Crystal & Symmetry & Functional & ε2^inter(3 eV) \\
\hline
SrMgAg2Y2 & P-3m1 & ML-DFT-r2SCAN & 6.54 \\